A fitted model's guesses for real and hypothetical materials (not simulated directly).

Compound & Symmetry & Method & ε″ (interband, 1.5 eV) \\
\hline
Ba2Ag4Ge3Ga & P-4m2 & ML-r2SCAN meta-GGA & 16 \\
Pr2IrGa12 & No. 123 & ML-r2SCAN meta-GGA & 30 \\
Ru2TiGa & No. 225 & ML-r2SCAN meta-GGA & 9 \\
Ni9Ge4C2 & I-42m & ML-r2SCAN meta-GGA & 25 \\
Ba2IrGa3 & No. 69 & ML-r2SCAN meta-GGA & 18 \\
Sc4PdZn2Si & No. 166 & ML-r2SCAN meta-GGA & 18 \\
Zr6Al3In3Si4Pt2 & P-62m & ML-r2SCAN meta-GGA & 25 \\
NbMg4Ca & No. 12 & ML-r2SCAN meta-GGA & 23 \\
Fe15Pt40In & P1 & ML-r2SCAN meta-GGA & 40 \\
VNiSb & No. 62 & ML-r2SCAN meta-GGA & 23 \\
Ir2AgZn & No. 123 & ML-r2SCAN meta-GGA & 21 \\
Ru3CuGe2 & No. 123 & ML-r2SCAN meta-GGA & 13 \\